Surrogate-model predictions

Calculations on a tetragonal CoPt(100)/TaN(11-20) (P-62m) stack with estimated r²SCAN+rVV10 yield a W_sep of 2.85 J/m^2.